Estimated by a model fitted to DFT

[ML-r2SCAN+rVV10] tetragonal Ti2N (210)/perovskite Ti3AlC (100) interface: W_sep = 3.9 J/m^2
[ML-r2SCAN+rVV10] I4/mmm TiH2(101) on P6/mmm SrPd5(11-21): W_sep = 2.6 J/m^2
[ML-r2SCAN+rVV10] rhombohedral Bi2Se3 (0001)/fluorite ThO2 (111) interface: W_sep = 0.5 J/m^2
[ML-r2SCAN+rVV10] rhombohedral KYS2 (10-14)/cubic TlBr (110) interface: W_sep = 0.5 J/m^2
[ML-r2SCAN+rVV10] cubic Nb3Sn (110)/triclinic HfZrO4 (001) [baddeleyite (001)] interface (remark: this method failed a lab check: work of separation): W_sep = 2.4 J/m^2
[ML-r2SCAN+rVV10] interface between Sc (0001) and AlN (10−10) (remark: this method failed its lab check): W_sep = 2.8 J/m^2
[ML-r2SCAN+rVV10] Pm-3m NdHg(110) on P-6m2 WC(10-10): W_sep = 2.8 J/m^2
[ML-r2SCAN+rVV10] Ni(111) on LaScO3(100) (orthorhombic perovskite structure) (remark: this method failed a lab check: a work of adhesion's change between two substrates): W_sep = 1.6 J/m^2
[ML-r2SCAN+rVV10] orthorhombic Ca2Si (011)/orthorhombic K2S3 (100) interface: W_sep = 1.8 J/m^2
[ML-r2SCAN+rVV10] tetragonal Sn (100)/CaCu5-type YCo5 (10-10) interface: W_sep = 3.4 J/m^2
[ML-r2SCAN+rVV10] Pm-3m YPd3(100) on Fm-3m ZrN(100): W_sep = 2.8 J/m^2
[ML-r2SCAN+rVV10] I4/mmm Sr2TiO4(001) on F-43m ZnS(110): W_sep = 0.6 J/m^2
[ML-r2SCAN+rVV10] P63/mmc Nb2GaC(0001) on Fm-3m LaMg3(111): W_sep = 3.1 J/m^2
[ML-r2SCAN+rVV10] rhombohedral B13C2 (0001)/cubic ZrIr3 (111) interface: W_sep = 5.9 J/m^2
[ML-r2SCAN+rVV10] tetragonal Ca4Sb2O (001)/cubic RbI (100) interface: W_sep = 0.2 J/m^2
[ML-r2SCAN+rVV10] tetragonal Ti5Te4 (110)/tetragonal MgH2 (100) interface (remark: this method failed a lab check: work of separation): W_sep = 0.5 J/m^2
[ML-r2SCAN+rVV10] R-3m RbSmS2(0001) on F-43m InP(111)B: W_sep = 0.6 J/m^2
[ML-r2SCAN+rVV10] CsCl-type TbZn (100)/TaN (10-11) [P-62m] interface: W_sep = 3.3 J/m^2
[ML-r2SCAN+rVV10] P21/c MoO2(10-1) on P63/mmc Na3As(0001) (remark: this method failed a lab check: work of separation): W_sep = 0.8 J/m^2
[ML-r2SCAN+rVV10] interface between Ca (111) and Si-ended W5Si3 (110) (remark: this method has passed no lab check, and failed one on pairs that react): W_sep = 2.2 J/m^2
[ML-r2SCAN+rVV10] trigonal BaMg2P2 (0001)/trigonal Er2O2Se (0001) interface: W_sep = 0.9 J/m^2
[ML-r2SCAN+rVV10] β-ZrMo2O8 (20-1)/rocksaline MgMoN2 (0001) interface: W_sep = 2 J/m^2
[ML-r2SCAN+rVV10] Im-3m Fe(111) on Fm-3m ZrO2(110) (remark: this method failed a lab check: work of separation): W_sep = 2.1 J/m^2
[ML-r2SCAN+rVV10] cubic PbSe (110)/chalcopyrite CuInTe2 (110) interface: W_sep = 0.8 J/m^2